{"compound": "NbIn6Ga4B8W2", "space_group": "Cmmm", "method": "ML-r2SCAN", "reflectance at a wavelength of 650 nm [%]": 59.6}
{"compound": "SrSc2O4", "space_group": "Pnma", "method": "ML-r2SCAN", "K/μ": 1.71}
{"compound": "Mn2Co4Ni2Ge9", "space_group": "Amm2", "method": "ML-r2SCAN", "θ_Debye [K]": 417}
{"compound": "Ni3TeAs3", "space_group": "Cc", "method": "ML-r2SCAN+rVV10", "density ρ [g/cm3]": 7.58}
{"compound": "Mo2CuGa", "space_group": "Amm2", "method": "ML-r2SCAN", "reflectance at a wavelength of 450 nm [%]": 54.8}
{"compound": "hafnium (0001)/copper (100) interface", "method": "ML-r2SCAN+rVV10", "shortest interatomic distance across the interface [Å]": 2.55}
{"compound": "InCuGe2Te4WS2", "space_group": "P-1", "method": "ML-r2SCAN", "longitudinal sound velocity [km/s]": 2.88}
{"compound": "In7Se10", "space_group": "Pm", "method": "ML-r2SCAN+rVV10 and r2SCAN", "IIR of the strongest band [km/mol]": 325}
{"compound": "Rb2PbZnCl6", "space_group": "P1", "method": "ML-r2SCAN+rVV10", "estimated SOC-corrected minimum direct gap [eV]": 3.56}
{"compound": "CuV3(AsO4)4", "space_group": "Pm", "method": "ML-r2SCAN+U", "separation of the two highest valence bands in the VBM spin channel [eV]": 0.146}
{"compound": "La2YFeBi", "space_group": "P4/mmm", "method": "ML-r2SCAN", "imaginary relative permittivity (2nk) at 633 nm": 16.2}
{"compound": "Y6Ru5Au", "space_group": "Fm-3m", "method": "ML-r2SCAN", "DOS at EF [per eV per atom]": 0.476}